ML-r2SCAN gives SrZrIn$_{3}$ (space group I4mm) an ε$_{1}$ at 633 nm of 2.0. ML-r2SCAN predicts that Y2Al2Si2C (space group C2/m) has an ε$_{1}$ at 633 nm of 9.0. ML-r2SCAN gives Ni$_{5}$Ag$_{8}$AsPt$_{4}$ (space group P$\bar{6}$m2) an ε$_{1}$ at 633 nm of -8.7. ML-r2SCAN predicts that Mg$_{6}$VAg$_{5}$ (space group P$\bar{6}$2m) has an ε$_{1}$ at 633 nm of -17.7.